Estimates, from a fitted model

# ML-estimated band gap [electron volts]; ML-estimated shear modulus [gigapascals]; ML-estimated highest zone-centre phonon frequency [cm⁻¹]; ML-estimated room-temperature thermal conductivity [W/(m K)]; ML-estimated Debye temperature [K]
ordered Al0.625In0.375Sb: 1.3 27 321 6.8 254
Cs1.5Rb1.5PdBr5: 1.7 5.1 230 0.55 114
GeS3Y: 2.5 24 406 1.84 269
Na5O4Tl: 2.5 26 485 3.32 340
Cd0.01In4Hg0.99As4Se: 0.26 24 235 2.19 209
Cs2Sn0.7Si0.3P2Se6: 2.0 7.4 549 0.452 133
Sr2Ni0.99Mn0.01WO6: 3.1 68 859 3.03 414
Sr0.97Ba0.03Cu3Ti4O12: 1.6 110 750 3.31 613
Ca3ClO8S3: 5.7 24 1036 2.31 375
Br2MnO11Sb2: 2.6 27 874 3.01 298
Ce0.25La0.75Cd3P3: 0.71 32 300 2.11 265
Ag3CsEr4S2Te6: 1.3 22 245 0.62 176
Cs0.6Rb0.4O1.87: 2.0 6.4 1120 0.88 145
La3Nb3O15P2: 4.0 47 1041 1.96 410
AgCuHgSi0.98Ge0.02S4: 1.9 23 531 0.60 243
BaSe0.8Te0.2: 3.3 22 132 3.08 195
AgBaCeTe3: 1.4 18 152 0.78 164
BaO11P2Ta2: 4.0 54 1255 2.75 399
RbScTe2: 1.7 19 227 1.50 195
Fm-3m Ge0.693Sn0.297In0.02Ga0.02Te: 0.48 20 128 1.18 206
Pnma Cl4GaNS2: 3.4 4.7 1177 1.21 151
Ca2InTe5Y: 1.4 17 222 0.86 190
Ge3O25P6Ti2: 3.8 43 1239 3.74 499
Ba2Co0.8Mn0.2Ag2S2O2: 1.6 32 486 1.14 227